A fitted model's guesses for known or invented materials (not calculations):

Formula, Space group, System, Theory, Remark, Result
AlGaO5Pd, "Cmcm, no. 63", H interstitial (H_i), ML-r2SCAN with HSE06 band edges, further charges may be stable, acceptor ionization energy (0/-1) 2.59 eV
tetragonal Sr4As2O(001)/α-BiNbO4(010) junction, -, -, ML-r2SCAN+rVV10 with HSE06 band edges, -, ΔE_v (Sr4As2O relative to BiNbO4) 2.91 eV